Properties predicted by machine learning (not first-principles results)

When a-La0.8Hf0.2O1.6 on top of SiGe3 is calculated with ML-r²SCAN with hybrid band edges (remark: a learned potential made the glass; this method failed a lab check), the electron barrier is 2.54 eV.
We ran ML-r²SCAN with hybrid band edges on a-Sc2Sn2O7 on top of MoS2 monolayer (remark: a learned potential made the glass; this method failed a lab check) and found that its electron barrier is 0.42 eV.
When a-Ti0.6Be0.4O1.6 on top of WSe2 monolayer is calculated with ML-r²SCAN with hybrid band edges (remark: a learned potential made the glass; this method failed a lab check), the electron barrier is 0.11 eV.
We ran ML-r²SCAN with hybrid band edges on amorphous Nb0.9Y0.1O2.4 on GaN (remark: a learned potential made the glass; this method failed a lab check) and found that its electron barrier is 0.85 eV.
When amorphous Si0.7Sr0.3O1.7 on 4H-SiC is calculated with ML-r²SCAN with hybrid band edges (remark: a learned potential made the glass; this method failed a lab check), the electron barrier is 2.11 eV.
When amorphous Sc0.8Ta0.2O1.24N0.31 on GaN is calculated with ML-r²SCAN with hybrid band edges (remark: a learned potential made the glass; this method failed a lab check), the electron barrier is 1.23 eV.
We ran ML-r²SCAN with hybrid band edges on a-Al0.9La0.1O1.5 on top of SiGe (remark: a learned potential made the glass; this method failed a lab check) and found that its electron barrier is 2.26 eV.
We ran ML-r²SCAN with hybrid band edges on amorphous Ga2Hf2O7 on Ga2AsP (remark: a learned potential made the glass; this method failed a lab check) and found that its electron barrier is 0.84 eV.
When a-Hf0.8Mg0.2O1.8 on top of Ge is calculated with ML-r²SCAN with hybrid band edges, after melting in r²SCAN (remark: this method failed a lab check), the electron barrier is 2.80 eV.
When amorphous Al1O0.33N0.78 on monolayer WSe2 is calculated with ML-r²SCAN with hybrid band edges (remark: a learned potential made the glass; this method failed a lab check), the electron barrier is 0.95 eV.
When amorphous La0.7Sc0.3O1.5 on GaN is calculated with ML-r²SCAN with hybrid band edges (remark: a learned potential made the glass; this method failed a lab check), the electron barrier is 1.74 eV.
We ran ML-r²SCAN with hybrid band edges on a-Al2Sn2O7 on top of 4H-SiC (remark: a learned potential made the glass; this method failed a lab check) and found that its electron barrier is -1.23 eV.
We ran ML-r²SCAN with hybrid band edges on a-Lu0.8Al0.2O1.5 on top of GaN (remark: a learned potential made the glass; this method failed a lab check) and found that its electron barrier is 1.55 eV.
When a-Be0.8Al0.2O1.1 on top of GaN is calculated with ML-r²SCAN with hybrid band edges (remark: a learned potential made the glass; this method failed a lab check), the electron barrier is 2.99 eV.
When a-Y0.7Ta0.3O1.8 on top of 4H-SiC is calculated with ML-r²SCAN with hybrid band edges (remark: a learned potential made the glass; this method failed a lab check), the electron barrier is 0.21 eV.
We ran ML-r²SCAN with hybrid band edges on a-Ti0.7Ta0.3O2.15 on top of InP (remark: a learned potential made the glass; this method failed a lab check) and found that its electron barrier is 1.41 eV.